These calculated values have been blurred a little, so none is exact

Compound & Space group & Case & Functional & Remark & Result \\
\hline
Hf0.5Zr0.5O2 in hafnia's polar orthorhombic form, with Hf and Zr in alternate (001) planes & - & one Ga atom in place of a host Hf atom with a single Y atom replacing Zr as its nearest neighbour & approximate HSE06 & Ga_Hf–Y_Zr(-4) can rearrange into a lower defect; some electrons of Ga_Hf–Y_Zr(-4) may be the host's own; the host may rearrange around Ga_Hf–Y_Zr(-4) & energy of the -2/-4 transition below the conduction band bottom 0.43 eV \\
rock-salt MgO & - & complex of a single N atom replacing O and a vacancy left by a missing Mg atom at nearest-neighbour separation & approximate HSE06 & N_O–v_Mg can rearrange into a lower defect & transition level below conduction band (+1/-1) 4.94 eV \\
HfO2 & Pca21 & Sc substituting for Hf next to an extra, interstitial H atom & approximate HSE06 & - & distance of the +1/0 level below the conduction band 5.32 eV \\